Machine-learning estimates, not calculations

1. Pnnm CrB4(100)/P-3m1 CaMg2Sb2(0001) interface: ML-r²SCAN+rVV10 (remark: this method failed a lab check: work of separation) work of separation 2.48 J/m²
2. P6_3/m Nb3Se4(10-10)/R3m GeTe(11-20) interface: ML-r²SCAN+rVV10 (remark: this method failed a lab check: work of separation) work of separation 1.02 J/m²
3. I4/mcm Hf2Ge(101)/P6_3/mmc Ti2InN(0001) interface: ML-r²SCAN+rVV10 work of separation 3.71 J/m²
4. I4/mcm Ta2Si(112)/P6_3/mmc V2AlC(0001) interface: ML-r²SCAN+rVV10 work of separation 4.99 J/m²